Properties predicted by machine learning for real and hypothetical materials (not simulated directly)

Y₂₂Te₂₅S₅₃ glass (at.%) | ML-r2SCAN+D3 (remark: a learned potential made the glass) | estimated bandgap without tail states: 1.65 eV
amorphous Ta55Si23Al13Sc9 oxynitride with 40% N | ML-HSE06 (remark: a learned potential made the glass) | estimated bandgap with tail states: 3.34 eV
Si₈₆Sb₁₄ glass (at.%) | ML-HSE06 (remark: a learned potential made the glass) | estimated bandgap without tail states: 1.83 eV
Si₁₁As₅Te₃₇Se₄₇ glass (at.%) | ML-HSE06 (remark: a learned potential made the glass) | estimated bandgap without tail states: 1.73 eV
(Ta₂O₅)₀.₄₉₅(Al₂O₃)₀.₁₉₆(La₂O₃)₀.₁₇₈(SiO₂)₀.₁₃₁ glass | ML-r2SCAN (remark: a learned potential made the glass) | estimated bandgap with tail states: 3.89 eV
(SiO₂)₀.₄₉(La₂O₃)₀.₂₁₉(Al₂O₃)₀.₁₀₆(MgO)₀.₁₈₅ glass | ML-HSE06 (remark: a learned potential made the glass) | estimated bandgap with tail states: 5.59 eV
La₀.₅Si₀.₄₂Y₀.₀₈O₁.₂₂₃N₀.₃₂₅ glass | ML-HSE06 (remark: a learned potential made the glass) | estimated bandgap with tail states: 4.32 eV
(SrO)₀.₅₅₈(Al₂O₃)₀.₁₆₃(MgO)₀.₂₇₉ glass | ML-r2SCAN (remark: a learned potential made the glass) | estimated bandgap with tail states: 3.43 eV